Estimates from a network trained on simulations (not calculations)

compound, space group, theory, shear modulus μ [GPa]
MnAg5, R32, ML-DFT (r2SCAN), 31.8
VPdNO6, P1, ML-r2SCAN+U+rVV10, 17.1